Surrogate-model predictions

1. α-quartz SiO2 in P3221, F on O's site next to interstitial K: surrogate HSE binding energy of the complex for F_O^{-} + K_i^{-} ⇌ (F_O-K_i)^{2-} (energy cost of separating the pair) 0 eV
2. monoclinic HfO2 in P21/c, Cu_i–O_i complex: ML-estimated HSE binding energy of the complex for Cu_i^{-} + O_i^{2-} ⇌ (Cu_i-O_i)^{3-} (energy cost of separating the pair) 0.13 eV
3. 3C-SiC, Cl_C–S_C complex: ML-estimated HSE binding energy of the complex for Cl_C^{+} + S_C^{2+} + e⁻ ⇌ (Cl_C-S_C)^{2+} (energy cost of separating the pair) -0.28 eV
4. beta-Si3N4 in P63/m, C_N–Zr_Si complex: estimated HSE binding energy of the complex for n-type limit, EF = Ec (energy cost of separating the pair) -1.65 eV
5. α-Al2O3 in R-3c, Zn_Al–K_i complex: ML-estimated HSE binding energy of the complex for neutral pair from neutral constituents (energy cost of separating the pair) 7.75 eV
6. cubic Y2O3, Ti_Y–H_i complex: surrogate HSE binding energy of the complex for neutral pair from neutral constituents (energy cost of separating the pair) 2.72 eV
7. monoclinic Ga2O3, P_Ga–W_Ga complex: ML-estimated HSE binding energy of the complex for P_Ga^{2+} + W_Ga^{3+} ⇌ (P_Ga-W_Ga)^{5+} (energy cost of separating the pair) -1.64 eV
8. GaN, Hf_Ga–Li_i complex: surrogate HSE binding energy of the complex for neutral pair from neutral constituents (energy cost of separating the pair) -0.39 eV
9. Si, F_i–Si_i complex: ML-predicted HSE binding energy of the complex for F_i^{+} + Si_i^{0} ⇌ (F_i-Si_i)^{+} (energy cost of separating the pair) 1.98 eV
10. alpha-quartz GeO2 in P3121, N on O's site next to S on O's site: ML-predicted HSE binding energy of the complex for N_O^{-} + S_O^{0} ⇌ (N_O-S_O)^{-} (energy cost of separating the pair) 0.34 eV
11. GaP, Sc_Ga–V_Ga complex: ML-predicted HSE binding energy of the complex for Sc_Ga^{0} + V_Ga^{2-} ⇌ (Sc_Ga-V_Ga)^{2-} (energy cost of separating the pair) 0.19 eV
12. monoclinic ZrO2 in P21/c, Sn_Zr–Sn_Zr complex: estimated HSE binding energy of the complex for Sn_Zr^{0} + Sn_Zr^{+} ⇌ (Sn_Zr-Sn_Zr)^{+} (energy cost of separating the pair) 0.18 eV